Compound & Symmetry & Functional & Bulk modulus [GPa] \\
\hline
monoclinic SnMg$_4$O$_5$ & #12 & ML-r2SCAN & 136 \\
monoclinic Ca$_3$Si$_5$PdO$_{14}$ & #13 & ML-r2SCAN+U & 83 \\
hexagonal Hf$_2$AlO$_6$ & #189 & ML-PBEsol & 214 \\
Cs3NaGa4Te6 & R-3 & ML-r2SCAN & 17.4 \\
tetragonal VTiCN & #129 & ML-r2SCAN+rVV10 & 299 \\
monoclinic AgV$_2$O$_{10}$As$_2$ & #14 & ML-r2SCAN+U & 73 \\
Th4MgCdTe5Se5 & C2/c & ML-r2SCAN & 46.8 \\
triclinic ScMn$_8$Y$_7$Te$_8$O$_{48}$ & #2 & ML-r2SCAN+U & 151 \\
NbNi15Sb4 & P4/mmm & ML-r2SCAN & 192 \\
orthorhombic Cu$_2$PtY$_6$ & #71 & ML-PBEsol & 64 \\
tetragonal NbSb$_{15}$Te$_2$Se$_6$ & #115 & ML-r2SCAN+D4 & 30.1 \\
tetragonal Ba$_3$BeLa$_3$ & #123 & ML-r2SCAN & 15.3 \\
KAcSn2O6 & C2/c & ML-r2SCAN & 60 \\
triclinic Si$_{39}$BC$_{39}$As & #1 & ML-r2SCAN & 226 \\
monoclinic Pt$_3$In$_3$Rb$_5$Se$_6$S$_4$ & #15 & ML-r2SCAN+rVV10 & 25.7 \\
hexagonal Pb$_3$Y$_{10}$As$_3$ & #189 & ML-r2SCAN & 69 \\
monoclinic GaFe$_3$F$_{12}$ & #5 & ML-r2SCAN+U & 46.2 \\
Na2PuO4 & Pbam & ML-r2SCAN+U & 69 \\
tetragonal AgZn$_5$Mn$_2$Sr$_8$ & #123 & ML-r2SCAN & 27.5 \\
orthorhombic Co$_4$Hf$_3$P$_4$ & #71 & ML-r2SCAN & 212 \\
orthorhombic Cu$_2$Sr$_3$GeF$_3$ & #65 & ML-r2SCAN & 63 \\
K3Rb3Sr2Sc2P2 & R-3m & ML-r2SCAN & 9.1 \\
orthorhombic Cu$_2$Sc$_2$Si$_3$ & #63 & ML-r2SCAN & 124 \\
BeMn2(P2O7)2 & P1 & ML-r2SCAN+U & 67 \\